Surrogate-model predictions

## Nb₅N₆(0001) (P6₃/mcm) on top of boron nitride (0001) (P6₃/mmc)
surrogate r2SCAN+rVV10 results
remark: this method failed a lab check: work of separation
ideal work of separation: 0.97 J/m²

## MnGa(001) (P4/mmm) on top of yttrium tetraboride (001) (P4/mbm)
surrogate r2SCAN+rVV10 results
ideal work of separation: 4.08 J/m²

## TiW(111) (Fd3̄m) [bcc (111)] on top of thallium bismuth sulfide (101̄1) (R3̄m)
surrogate r2SCAN+rVV10 results
remark: this method failed a lab check: work of separation
ideal work of separation: 2.14 J/m²

## lanthanum monoselenide (100) (Fm3̄m) on top of calcium oxide (100) (Fm3̄m)
surrogate r2SCAN+rVV10 results
remark: this method failed a lab check: work of separation
ideal work of separation: 0.55 J/m²

## Sr₃Ti₂O₇(001) (I4/mmm) on top of AgScO₂(0001) (R3̄m)
surrogate r2SCAN+rVV10 results
ideal work of separation: 1.11 J/m²

## yttrium phosphide (100) (Fm3̄m) on top of Hf₃Si₂(111) (P4/mbm)
surrogate r2SCAN+rVV10 results
ideal work of separation: 1.78 J/m²

## P63/mmc NbSe2(0001) on Pm-3m FeNi3(110)
surrogate r2SCAN+rVV10 results
ideal work of separation: 1.93 J/m²

## Cmc21 MoP2(010) on Fm-3m SrSe(100)
surrogate r2SCAN+rVV10 results
remark: this method failed a lab check: work of separation
ideal work of separation: 0.51 J/m²